Estimates, from a fitted model

# ML-estimated average atomic volume [Å³]; ML-estimated incompressibility [GPa]
NiBi2S4, 22.0, 41.5
NaGaS2, 22.3, 36.0
BaPrMn2S6, 22.0, 59
Se3H2Ag22O2F10, 15.89, 57
Sr3Cu2Mn2O5Se2 (I4/mmm), 15.18, 87
Si3PtAs4, 19.83, 107
ErMgAg, 23.0, 62
Er2B2Br2O5 (Pbam), 16.30, 62
YbAl2Os2, 16.95, 161
Ta2Cu2P4O17, 12.66, 59
Tl4Zn3Se3O14, 16.32, 35.9
InH6Br3O3, 15.45, 16.5
Cu5Sn3 (P63/mcm), 16.26, 94
P3Yb, 18.61, 78
Hg4OsCl2O4 (C2/c), 19.19, 49.3
NiP2S6, 20.6, 23.5
TaCd5B3Se12, 24.0, 34.2
Li0.9CrAs2Au0.1, 16.35, 69
HCoC4O4 (C2/c), 15.12, 22.3
TcRh6, 13.78, 270
AgAs2.94P0.06H2O9, 11.76, 53
GeSbF6, 15.41, 17.9
Rb2PbN2Cl2O6, 18.91, 19.4
Fe8S13Ta2, 16.62, 73
Mn2CaP2H2O9, 10.92, 82
Ba13Cd3Ir3Ru2O26, 16.07, 103
CsAs(SO4)2, 16.06, 19.8
TbGd2TaO7, 13.53, 149
Cs2In0.06PdC1.94, 29.3, 28.2
Ca4O8Ge15, 18.37, 61
CrSiSe3, 22.0, 42.2
K3ZnI4NO3 (Pnma), 30.8, 16.3